# Machine-learning estimates for possibly hypothetical materials

1. BaCu3Ti4O12 (space group Im-3): ML-HSE06 formation enthalpy -2.43 eV atom⁻¹
2. junction between KTaO3 and SrHf0.75Sn0.25O3 on KTaO3(001): an ML model of a dielectric-dependent hybrid + SOC (remark: this method failed a lab check) valence-band edge of KTaO3 above that of SrHf0.75Sn0.25O3 0.32 eV
3. Cs28LaZn7Sb15 (space group R-3m), (11-20) surface: ML-r²SCAN+rVV10 specific surface energy 0.30 J m⁻²
4. BiIn7N8 (space group #2): ML-r²SCAN+rVV10 (remark: without LO-TO splitting) highest-frequency Γ mode without LO–TO splitting 632 cm-1
5. Sc2Si2O7(110) covered by Fe(110): ML-r²SCAN+rVV10 with HSE06 band edges n-type Schottky barrier 1.82 eV
6. Cu3Sb4Pd4Rh2S6 (space group P21), (101) surface: ML-r²SCAN r²SCAN adsorption energy of S -0.28 eV
7. Mg3N4PbZr2(1 1 0) surface (space group #10): ML-r²SCAN workfunction 3.33 eV
8. Al8Ir2W (space group #71): ML-r²SCAN G-modulus 106 GPa
9. HfPdZr (space group #187): ML-r²SCAN incompressibility 133 GPa
10. CuFeO5Y2 (space group #31), neutral vacancy on the O sublattice, O-rich: ML-r²SCAN+U formation enthalpy 4.32 eV
11. PtGe contact on AlGaN2(000-1): ML-r²SCAN interface energy per unit area 1.82 J m⁻²
12. Ru (space group #194), Sb in dilute solid solution: ML-r²SCAN enthalpy of solution from the pure element 1.01 eV
13. P4/mmm MnGa(001) on Fm-3m Co(100): ML-r²SCAN+rVV10 (remark: this method failed a lab check) work of separation 4.09 J m⁻²
14. BiCuSe(1 0 0) surface (space group #12): an ML model of the study of adsorption in HSE06 (starting from r²SCAN+rVV10's structures) energy of hydrogen adsorption with the Heyd–Scuseria–Ernzerhof (HSE06) functional 0.58 eV
15. Ca4Ge2N8SiSn (space group #12): ML-GW (G0W0@r²SCAN) predicted Eg 3.93 eV
16. Bi2Pd4Sb2Zr3 (space group #121): ML-r²SCAN effective mass of holes 0.57 m_e